Learned estimates of DFT results for real and hypothetical materials:

an ML model of the study of adsorption in HSE06 (starting from r²SCAN's structures) predicts that an As2OSr4(114) slab (I4/mmm, no. 139) has a CO adsorption energy (HSE06) of -0.64 eV.
ML-r2SCAN meta-GGA gives Ta4Al3V3Cr4C7 (P2/m) a Drude plasma frequency of 2.18 eV.
ML-r2SCAN meta-GGA gives amorphous Ta75Al25 oxynitride with 45% N (remark: a learned potential made the glass) a DC dielectric constant of 20.8.
ML-r²SCAN with HSE06's shift gives amorphous Ni68La32 oxide (remark: a learned potential made the glass; this method failed a lab check) a predicted optical band gap (Tauc) of 3.96 eV.
ML-DD-RSH-CAM predicts that a vanadium dopant on a La site in lanthanum oxide fluoride (LaOF) (R-3m, no. 166) (remark: further charges may be stable) has an acceptor ionization energy (0/-) of 4.89 eV.
ML-r²SCAN+U and HSE06 gives Ac3O4Ta (Fmm2, no. 42) an ε_inf of 7.89.
ML-HSE06 + spin-orbit coupling gives MgS/In0.6875Ga0.3125As0.375P0.625 on In0.4375Ga0.5625P(001) (remark: this method failed a lab check) a conduction band offset (In0.6875Ga0.3125As0.375P0.625 relative to MgS) of -0.81 eV.
ML-HSE06 hybrid DFT predicts that F7GeSc (P21, no. 4) has a predicted band gap of 7.97 eV.
ML-r²SCAN+U predicts that the (001) surface of Zn3Mn3(SbO4)4 (P21/c) has an E_vac − E_VBM of 5.45 eV.
ML-r2SCAN meta-GGA predicts that C2Na2O5 (Pbam, no. 55) has a modulus of rigidity of 17.3 GPa.
ML-r²SCAN+rVV10 predicts that a-SiO2-Nb2O5-ZrO2-TiO2 (15.6 mol% Nb2O5, 8.1 mol% ZrO2 and 6.9 mol% TiO2, balance SiO2) (remark: a learned potential made the glass) has a density ρ of 3.02 g cm⁻³.
ML-HSE06 hybrid DFT predicts that BaCaTi2N4 (P4mm) has a predicted band gap of 1.76 eV.
ML-r²SCAN+rVV10 gives CuAu(101) on top of Sc-terminated ScB2(0001) (aluminium diboride structure) (remark: this method failed a lab check) an ideal work of separation of 3.60 J m-2.
ML-r²SCAN on a learned potential's paths predicts that Ca hopping between interstitial positions in CaGaY (P63/mmc, no. 194) (path: the easiest) has an activation energy for migration of 0.22 eV.
ML-r²SCAN+rVV10 predicts that W(110) on top of MoO2(−101) (tugarinovite structure) (remark: this method failed a lab check) has an ideal work of separation of 3.02 J m-2.
ML-HSE06 hybrid DFT gives CaF6W (C2/m, no. 12) an ε_inf of 2.01.
ML-r2SCAN meta-GGA predicts that the (001) surface of SrTi2Nb2O6 (P4/mmm) has a surface formation energy of 1.20 J m-2.
ML-r2SCAN meta-GGA gives CuNi3Ru3Sb3Sn2 (P-43m, no. 215) a Drude plasma frequency of 4.03 eV.
ML-HSE06 hybrid DFT predicts that GeO7W2 (P1, no. 1) has a predicted band gap of 1.32 eV.
ML-r2SCAN meta-GGA predicts that the (10-11) surface of YAu3Al7 (R-3c) has a work function of 4.14 eV.
ML-r²SCAN with HSE06's shift gives a-Ta2O5-SiO2 (49.3 mol% Ta2O5, balance SiO2) (remark: a learned potential made the glass; this method failed a lab check) a predicted optical band gap (Tauc) of 4.92 eV.
ML-r²SCAN+rVV10 gives Nb(110) on top of Nb-terminated Nb2AlC(0001) (211 MAX structure) (remark: this method failed a lab check) an ideal work of separation of 4.96 J m-2.
ML-r2SCAN meta-GGA predicts that amorphous Co82P10Ge8 (remark: a learned potential made the glass) has a density ρ of 8.48 g cm⁻³.
ML-r2SCAN meta-GGA predicts that amorphous Si59Y41 oxynitride with 40% N (remark: a learned potential made the glass) has an E_form of -2.50 eV/atom.